amorphous Ta65Al24B7Zn4 oxide
functional: ML-r2SCAN+rVV10
remark: a learned potential made the glass
per-atom formation energy: -2.99 eV per atom